Machine-learning estimates, not calculations

InTaO$_4$(110) (P2/c) covered by Hf$_3$Ge$_2$(110) (P4/mbm) | ML-estimated r2SCAN+rVV10 (remark: this method failed a lab check: work of separation) | ideal work of separation: 3.14 J/m^2
GaF$_3$(01$\bar{1}$2) (R$\bar{3}$c) covered by FeSn(20$\bar{2}$1) (P6/mmm) | ML-estimated r2SCAN+rVV10 (remark: this method failed a lab check: work of separation) | ideal work of separation: 0.57 J/m^2
ZrIr$_3$(100) (Pm$\bar{3}$m) covered by CuAl(001) (C2/m) | ML-estimated r2SCAN+rVV10 | ideal work of separation: 5.93 J/m^2
Cs(110) (Im$\bar{3}$m) covered by MgCu$_2$(110) (Fd$\bar{3}$m) | ML-estimated r2SCAN+rVV10 | ideal work of separation: 0.77 J/m^2
Ca$_2$Nb$_2$O$_7$(110) (Fd$\bar{3}$m) covered by CsAu(110) (Pm$\bar{3}$m) | ML-estimated r2SCAN+rVV10 | ideal work of separation: 0.57 J/m^2
AgMg(110) bonded to Ta$_2$Si(101) | ML-estimated r2SCAN+rVV10 (remark: this method has passed no lab check, and failed one on pairs that react) | ideal work of separation: 2.35 J/m^2
WSe$_2$(0001) (P6$_3$/mmc) covered by InGaN$_2$(010) (Pmc2$_1$) [wurtzite (10-10)] | ML-estimated r2SCAN+rVV10 | ideal work of separation: 0.64 J/m^2
Rh(001) bonded to NbSi$_2$(0001) | ML-estimated r2SCAN+rVV10 (remark: this method has passed no lab check, and failed one on pairs that react) | ideal work of separation: 5.28 J/m^2